Machine-learning estimates, not calculations

- C (Fd-3m), interstitial O atom directly beside interstitial N: ML-predicted HSE06 binding energy for all-neutral constituents 2.36 eV
- zircon-type HfSiO4, Ni on Si's site next to a vacancy of O: ML-estimated HSE06 charge-neutral pair binding energy 5.42 eV
- 3C-SiC, P on Si's site next to interstitial F: ML-estimated HSE06 (remark: shallow levels aren't counted) transition level above valence band (+2/0) 0.43 eV
- β-Si3N4, Br in place of one N atom next to S on the N site: surrogate HSE06 (remark: shallow levels aren't counted) position of the +3/+1 level above the VBM 2.72 eV
- GaN, interstitial Se in charge state +4, wurtzite: ML-estimated HSE06 migration barrier 1.64 eV
- sapphire (Al2O3), Co_i interstitial beside yttrium at an aluminum site: ML-HSE06 (remark: shallow levels aren't counted) ε(+1/0) referenced to the valence band edge 6.5 eV
- zinc-blende GaP, interstitial Si atoms, q = 0: ML-estimated r2SCAN hopping barrier for long-range diffusion 0.79 eV
- Sc2O3, interstitial S atoms carrying total charge 0, bixbyite: ML-HSE06 energy barrier for diffusion (excluding formation) 1.55 eV
- bulk 2H-WS2, nearest-neighbour pair of Zn substituting for W and one Si atom in place of a host W atom: surrogate HSE06 complex binding energy with E_F at the conduction band's bottom -1.56 eV
- β-Ga2O3 (C2/m), interstitial H next to an extra, interstitial Li atom: estimated HSE06 binding energy (Fermi level at mid-gap) -0.23 eV
- Y2O3 (Ia-3), +1 state of Cl interstitial, bixbyite: ML-predicted r2SCAN migration barrier 1.58 eV
- SiGe, ordered as zinc blende (the real alloy is random), interstitial Co in the +1 charge state: estimated HSE06 hopping barrier for long-range diffusion 0.62 eV
- GaSb-I, C substituting for Sb with a vacancy on the Ga sublattice as its nearest neighbour: ML-predicted HSE06 binding energy of the pair in charge state -1 -0.1 eV
- low quartz (SiO2), 1NN complex of substitutional P on the Si site with the Ga_O substitutional defect: surrogate HSE06 (remark: shallow levels aren't counted) transition level above valence band (+1/0) 2.8 eV
- monoclinic HfO2, Fe on Hf's site next to Si on Hf's site: ML-estimated HSE06 binding energy (positive if they attract) (Fe_Hf(+1) + Si_Hf(+1) → Fe_Hf–Si_Hf(+2)) 0.17 eV
- InGaZnO4 (P2/m), diffusing Co interstitials in charge state +1, ordered crystalline: estimated HSE06 activation energy for migration 0.45 eV
- rutile SnO2, Sr occupying one Sn site directly beside Be at a site normally held by Sn: surrogate HSE06 reaction energy gain for Be_Sn(-1) + Sr_Sn(-1) → Be_Sn–Sr_Sn(-2) 1.4 eV
- cuprite Cu2O, interstitial Na immediately neighbouring a single Co interstitial: ML-estimated HSE06 (remark: shallow levels aren't counted) ε(+1/0) above the valence band maximum 1.36 eV
- hexagonal La2O3 (P-3m1), N on O's site next to interstitial Cu: estimated HSE06 (remark: shallow levels aren't counted) +1/0 level, VBM-referenced 2.15 eV
- ZnS (F-43m), vanadium migration by the interstitial mechanism, zinc-blende, charge +1: ML-predicted HSE06 migration barrier 1.07 eV
- α-SnO (P4/nmm), 1NN complex of As on the O sublattice with the N_O substitutional defect: surrogate HSE06 binding energy of the neutral pair 0.57 eV
- GaAs, 0 state of Cr in interstitial configuration, zinc-blende: ML-estimated r2SCAN long-range migration barrier 0.6 eV
- BAs (F-43m), migration of interstitial bromine, zinc-blende, charge +1: surrogate HSE06 migration barrier 1.85 eV
- ZnTe (F-43m), Mn migration by the interstitial mechanism, zinc-blende, charge +2: ML-estimated r2SCAN kinetic barrier to long-range diffusion 0.61 eV
- α-CaF2, one Mg atom in place of a host Ca atom adjacent to substitutional Sc on the Ca site: estimated HSE06 binding energy (positive if they attract) (Mg_Ca(0) + Sc_Ca(+1) → Mg_Ca–Sc_Ca(+1)) 0.17 eV
- cubic In2O3, nearest-neighbour pair of interstitial In and substitutional Ca on the In site: estimated HSE06 binding energy for E_F pinned at mid-gap 2.25 eV
- Hf0.5Zr0.5O2 in hafnia's polar orthorhombic form, with Hf and Zr in alternate (001) planes, Ta atom occupying a Zr site beside La on the Hf site: surrogate HSE06 (remark: shallow levels aren't counted) ε(+2/+1) − E_V 0.47 eV
- 2H-WSe2, complex of Sc at a W site and the Se vacancy: ML-HSE06 binding energy (positive if they attract) (Sc_W(0) + v_Se(0) → Sc_W–v_Se(0)) 0.93 eV
- wurtzite BeO, nearest-neighbor pair of substitutional Cu on the Be sublattice and C substituting for O: estimated HSE06 energy gain upon C_O(+3) + Cu_Be(+1) → C_O–Cu_Be(+4) 1.83 eV
- ZnSe (F-43m), interstitial Pt atom in charge state 0, zinc-blende: surrogate r2SCAN migration barrier 0.67 eV
- ZnO, Mo atom at an interstitial site in the +1 charge state, wurtzite: ML-estimated r2SCAN energy barrier for diffusion (excluding formation) 1 eV
- bulk 2H-MoS2, nearest-neighbor pair of a vacancy on the S site and Ca substituting for Mo: estimated HSE06 binding energy for Ca_Mo(0) + v_S(0) → Ca_Mo–v_S(0) 1.46 eV